Calculated results with some random noise added

## zinc-blende GaAs, substitutional boron on the gallium sublattice paired with a Si_As substitution
approximate HSE06 results
remark: B_Ga–Si_As(-1) can rearrange into a lower defect
binding energy (positive if they attract) (Fermi level at mid-gap): 0.4 eV

## monoclinic ZrO2, silicon in place of one zirconium atom paired with titanium substituting for zirconium
approximate HSE06 results
remark: the host may rearrange around Si_Zr–Ti_Zr(+2)
energy lowering upon pairing, Si_Zr(+1) + Ti_Zr(+1) → Si_Zr–Ti_Zr(+2): 0.7 eV

## 2H-AlN, Ti on the Al sublattice directly beside substitutional S on the N site
approximate HSE06 results
binding energy with pair and constituents neutral: 1.95 eV

## bixbyite In2O3 (Ia-3), nearest-neighbor pair of a tungsten atom occupying an indium site and a carbon atom occupying an oxygen site
approximate HSE06 results
remark: the host may rearrange around C_O–W_In(+8); C_O–W_In(+8) may not be converged; C_O(+5) may not be converged; a level of C_O–W_In may be missing
binding energy of the complex formed via C_O(+5) + W_In(+3) → C_O–W_In(+8): -5.2 eV

## α-Al2O3, Ca_Al-H_i complex
approximate HSE06 results
binding energy with the Fermi level at the valence band's top: -0.04 eV

## crystalline InGaZnO4, with Ga and Zn ordered in rows, vacant Zn site in the first coordination shell of interstitial H
approximate HSE06 results
remark: the host may rearrange around v_Zn(0)
binding energy with pair and constituents neutral: 3.93 eV

## zinc-blende GaSb, complex of zinc replacing a gallium atom and a hydrogen atom at an interstitial site
approximate HSE06 results
binding energy for Zn_Ga(-1) + H_i(+1) → Zn_Ga–H_i(0): 0.33 eV

## rutile SnO2, H_i interstitial beside an indium atom occupying a tin site
approximate HSE06 results
binding energy (positive if they attract) (In_Sn(0) + H_i(+1) → In_Sn–H_i(+1)): 0.04 eV

## 4H-SiC (P63mc), complex of Cl substituting for C and substitutional N on the C sublattice
approximate HSE06 results
binding energy for Cl_C(-1) + N_C(+1) → Cl_C–N_C(0): 0.45 eV

## monoclinic HfO2, Ca_Hf-Sr_Hf complex
approximate HSE06 results
remark: the host may rearrange around Ca_Hf–Sr_Hf(0); the host may rearrange around Ca_Hf(0); the host may rearrange around Sr_Hf(0)
association energy for Ca_Hf(0) + Sr_Hf(0) → Ca_Hf–Sr_Hf(0): 0.76 eV

## β-Ga2O3 (C2/m), nearest-neighbour pair of a single Ti atom replacing Ga and one Zn atom in place of a host Ga atom
approximate HSE06 results
pair binding energy (Ti_Ga(0) + Zn_Ga(-1) → Ti_Ga–Zn_Ga(-1)): 0.28 eV

## silicon, In atom occupying a Si site beside C replacing a Si atom
approximate HSE06 results
binding energy (positive if they attract) (between neutral defects): 0.25 eV

## wurtzite ZnO, Si_Zn-Si_Zn pair
approximate HSE06 results
remark: Si_Zn–Si_Zn(+4) may not be converged
neutral binding energy: -1.98 eV

## α-quartz SiO2, nearest-neighbor pair of interstitial lithium and hafnium on the silicon site
approximate HSE06 results
remark: the host may rearrange around Hf_Si–Li_i(-1); the host may rearrange around Li_i(-1)
charge-conserving binding energy for Hf_Si(0) + Li_i(-1) → Hf_Si–Li_i(-1): 0.76 eV

## zinc-blende CdTe, Ga_Cd substitution paired with a Te vacancy
approximate HSE06 results
pair binding energy for a Fermi level at the valence band's top: -0.79 eV

## hexagonal La2O3, vacancy left by a missing O atom immediately neighbouring the Hf-on-La substitution
approximate HSE06 results
binding energy (positive if they attract) (Hf_La(+1) + v_O(+2) → Hf_La–v_O(+3)): 0.74 eV